# Properties predicted by machine learning for known or invented materials

Crystal, Symmetry, Method, Result
CdH12C15Cl4O4, "P-1, No. 2", ML-r2SCAN+rVV10, rigidity modulus 6.2 GPa
ScF3, "Pnma, No. 62", ML-DFT (r2SCAN), static k value 10.4